A fitted model's guesses for materials that may not exist (not simulated directly):

* crystalline Ta on amorphous HfSiO4: ML-r²SCAN (remark: a learned potential made the glass) unrelaxed work of adhesion 2.56 J/m^2
* amorphous Se$_{0.69}$Ta$_{0.18}$S$_{0.13}$: ML-r²SCAN+rVV10 (remark: a learned potential made the glass) elastic modulus (E) 20.8 GPa
* amorphous Al39Ir28Hf23Mg10 oxide: ML-r²SCAN+rVV10 (remark: a learned potential made the glass) mass density 6.69 g/cc
* Ba6SiO8 in F-43m: ML-r²SCAN modulus of elasticity in shear 23.1 GPa
* melt-quenched amorphous bismuth aluminum potassium oxide (Al/(Bi+Al+K) = 0.26, K/(Bi+Al+K) = 0.2): ML-r²SCAN+rVV10 (remark: a learned potential made the glass) per-atom formation energy -1.94 eV per atom
* Ti$_{2}$SnO$_{5}$ in No. 147: ML-r²SCAN+rVV10 effective mass (holes) 0.77 m0
* Al$_{7}$Zn$_{8}$InP$_{8}$S$_{8}$ in No. 156: ML-r²SCAN+rVV10 modulus of elasticity in shear 40.1 GPa
* amorphous Cu48Hf32Y20 oxide: ML-r²SCAN (remark: a learned potential made the glass) static dielectric constant 17.7
* Ni$_{9}$Be$_{3}$Si$_{4}$ in No. 123, (102) slab: ML-r²SCAN+rVV10 surface energy per unit area 2.23 J/m^2
* Cr(110) in contact with MoB$_{2}$(01−12): ML-r²SCAN+rVV10 (remark: this method failed a lab check) separation work 4.06 J/m^2
* Sc$_{2}$NiSi in No. 38: ML-r²SCAN B$_{0}$ 101 GPa
* Al$_{4}$Zn$_{3}$Ni$_{3}$Se$_{2}$F$_{20}$ in No. 88: ML-HSE06 electronic part of the relative permittivity (ε$_{el}$) 2.46